Estimates for ideal, clean interfaces

* cubic LaNi2(100)/D03 LaMg3(100) stack: surrogate r²SCAN+rVV10 ideal work of separation (W_sep) 2.39 J/m²
* cubic NbO(100)/rock-salt ThSe(100) stack: surrogate r²SCAN+rVV10 ideal work of separation (W_sep) 2.12 J/m²